crystal, space group, case, theory, "ionization energy of the deepest defect level, measured from the nearer band edge [eV]"
LaV3O9 (lanthanum vanadium oxide), "P2_1/m, #11", Mo_V center, "ML-r2SCAN, against HSE06's band edges", 0.89